Task: estimate the ML-DFT (r2SCAN) result for trigonal LiPt5Cu3 (space group P-3m1).
Answer: formation energy -0.3 eV per atom

Task: estimate the ML-r2SCAN+rVV10 result for the Sn-ended Ti2SnC (0001) (211 MAX type)–Tl (0001) interface (remark: this method failed a lab check).
Answer: work of separation 1.2 J/m²